Neural-network predictions:

formula  space group  system  functional  me* [m₀]
VScCl6  C2/c  -  ML-r2SCAN+U+rVV10  11.5
In2CuLiSe4  I-4  -  ML-r2SCAN+rVV10  0.127
SnGa2Br2  R-3m  -  ML-r2SCAN+rVV10  0.176
Sr2S2F6  P-1  -  ML-r2SCAN meta-GGA  2.9
PNF2  Cmc2_1  -  ML-r2SCAN meta-GGA  0.68
Ba5SiO4Br6  C2/c  -  ML-r2SCAN+rVV10  0.47
Ni3(YO3)2  Pnnm  -  ML-r2SCAN+U  3.5
CdZnYI5Cl2  Pna2_1  -  ML-r2SCAN+rVV10  1.20
Tl4P4PbS13  R3  -  ML-r2SCAN+rVV10  1.62
ZrMn6NF10  P-1  -  ML-r2SCAN+U  1.31
Sr4PrO10B3  P-1  -  ML-r2SCAN meta-GGA  0.60
ordered Cs0.25Rb0.75Na1.5Li0.5Sb  P3m1  -  ML-r2SCAN+rVV10  0.176
Ga2Al2TeSeO12  P-3m1  -  ML-r2SCAN meta-GGA  0.34
C12Cl8O10P2W2  P-1  -  ML-r2SCAN+rVV10  8.5
LiMg2BS4  Pna21  -  ML-r2SCAN meta-GGA  0.78
Cd5OSe4  I-4m2  -  ML-r2SCAN meta-GGA  0.104
Ca3Mo3P4O16  Pm  -  ML-r2SCAN+U  1.39
BaSr2MnO5  P21/m  -  ML-r2SCAN+U  7.3
Pb3O6Se  Cmcm  -  ML-r2SCAN+rVV10  0.78
NiRb3H5  P4/mbm  -  ML-r2SCAN meta-GGA  1.43
Sb2As5O16  Pc  -  ML-r2SCAN meta-GGA  2.02
HgCo(SeCN)4 (cobalt mercury selenocyanate)  I-4  -  ML-r2SCAN meta-GGA  5.5
Sn2P2Se6 (tin selenohypodiphosphate)  P2_1/c  -  ML-r2SCAN+rVV10, without spin-orbit coupling, over all directions  0.56
CuFe3TiSbO10  Cm  -  ML-r2SCAN meta-GGA  8.3
Cu2CdO4  I41/a  -  ML-r2SCAN+rVV10  1.90
BaZnGeS4  I222  carriers: electrons  ML-HSE06 with spin-orbit coupling where it matters, over all directions  0.58
LaRb2CsF6  C2/m  -  ML-r2SCAN meta-GGA  0.57
MgK2SbI  Cmc2_1  -  ML-r2SCAN+rVV10  0.261
NbK2Br5Cl  I4mm  -  ML-r2SCAN+rVV10  1.54
RbNa2F6  P-1  -  ML-r2SCAN meta-GGA  15.8
NbCd2Cs3S6  C2/c  -  ML-r2SCAN+rVV10  2.72
VMg30NaO32  P4/mmm  -  ML-r2SCAN+U  22.7